CaAgNiF6 (space group C2/c); ML-r²SCAN+U and HSE06; electronic permittivity 2.72
InO3Ta (space group C2/m, #12); ML-DFT-r2SCAN; electronic permittivity by r2SCAN 5.41
Ca2NbN3 (space group Cmc21); ML-DFT-r2SCAN; electronic permittivity 5.17
LiSr2Ga(CN2)4 (space group C2/c); ML-DFT-r2SCAN; electronic permittivity 3.33
CrGe2LiO6 (space group C2/c, #15); ML-r²SCAN+U and HSE06; electronic permittivity 3.45
sodium trioxovanadate(V) (NaVO3) (space group R3c, #161); ML-DFT-HSE06; electronic permittivity 4.57
caesium zirconate (Cs2ZrO3) (space group Cmce, #64); ML-DFT-r2SCAN; electronic permittivity by r2SCAN 3.10
AuCaScTe3 (space group P2_1/m, #11); ML-r²SCAN and r²SCAN+rVV10; electronic permittivity 11.2